# Properties predicted by machine learning for possibly hypothetical materials (not simulated directly)

When Mn3Mg2SrO6 [R3] is calculated with ML-r²SCAN, the mean lattice thermal conductivity with one isotope of each element at 300 K by the Boltzmann equation in r2SCAN is 3.5 W/(m K).

When β-AlIn0.25Ga0.75O3/β-Al0.75In0.5Ga0.75O3 on β-Ga2O3(−201) is calculated with an ML model of a dielectric-dependent hybrid + spin-orbit coupling (remark: this method failed a lab check), the electron barrier from the first layer into the second is -0.42 eV.

We ran ML-r²SCAN on the (100) surface plane of garnet-type Sc2Li3Na3F12 and found that its ionization potential is 8.02 eV.

We ran ML-r²SCAN on CuCr10NaSe8S8 [F-43m] and found that its energy of formation is -0.93 eV per atom.

We ran ML-HSE06 + spin-orbit coupling on the AlAs0.3125P0.6875/AlAs0.125P0.875 heterojunction on GaAs(001) (remark: this method failed a lab check) and found that its electron barrier from the first layer into the second is -0.08 eV.

When TiP4PbS3O10 [P2/m] is calculated with ML-r²SCAN, the static permittivity is 11.7.

When Ba5PrCoHf5O18 [R3] is calculated with ML-r2SCAN+rVV10, the mean electron mass is 5.5 electron masses.

We ran ML-r²SCAN on Pt2Mo3SnCuFe3 [Cmme] and found that its energy of formation is -0.07 eV per atom.

We ran ML-r2SCAN+rVV10 on a film of lanthanum copper oxysulfide (001) on rubidium hydride (100) (remark: this method failed a lab check) and found that its work of separation is 1.00 J/m².

When Ca2MgRhO6 [C2/m] is calculated with ML-r2SCAN+U, the mean electron mass is 1.29 electron masses.

When the interface between PtCoO2 and AlGaN2(0001) is calculated with ML-r²SCAN, the interface energy is -2.18 J/m².

We ran ML-r2SCAN+rVV10 on YSc2S6 [P-31m] and found that its predicted band gap is 0.00 eV.

When glassy Hf0.67Ti0.12Si0.11B0.1O1.95 is calculated with ML-r2SCAN with HSE06's shift (remark: a learned potential made the glass; this method failed a lab check), the predicted Tauc gap is 4.38 eV.

We ran ML-r²SCAN on Ti3Si on amorphous Al2O3 (remark: a learned potential made the glass) and found that its unrelaxed work of separation is 2.84 J/m².

When a dilute Sr solute in Ca [P63/mmc] is calculated with ML-r²SCAN, the heat of solution from its element is 0.40 eV.

We ran ML-GGA-PBEsol on the (10-11) surface plane of Al4NiFe4Mn [R3m] and found that its surface energy is 2.60 J/m².

When Hf3Te2(001) on a rhombohedral germanium telluride (11-20) substrate is calculated with ML-r2SCAN+rVV10 with HSE06 band edges (remark: this method failed a lab check), the electron barrier is 0.37 eV.

We ran ML-r2SCAN+rVV10 on amorphous P70Al21Ba5Nb4 oxide (remark: a learned potential made the glass) and found that its density is 2.72 g/cm³.

We ran ML-r²SCAN on Au3Cu4Pt [P-62m] and found that its bulk modulus is 169 GPa.

When Zn3Al2Nb5 [R-3m] is calculated with ML-r²SCAN, the resistivity at 300 K is 42.2 μΩ cm.

When Mg5TeSe4 [P3m1] is calculated with ML-HSE, the electronic permittivity is 4.41.

We ran ML-r²SCAN on Ca2RhTaO6 [P21/c] (remark: without LO-TO splitting) and found that its top optical phonon is 805 cm⁻¹.

We ran ML-r2SCAN+rVV10 on Cd21Al7MgLiP38 [F-43m] and found that its mean linear thermal expansion at 300 K is 5.9 ppm/K.

We ran ML-r²SCAN on RbHoO2 [Cmce] and found that its shear modulus is 36.6 GPa.